Surrogate-model predictions (not simulated directly).

RbHoW2O8 (C2/c); ML-HSE06 hybrid DFT (remark: without LO-TO splitting); highest zone-center phonon frequency 961 cm⁻¹
amorphous 62.6La2O3–37.4HfO2 (mol%); ML-r2SCAN+rVV10 (remark: a learned potential made the glass); density 6.91 g/cm³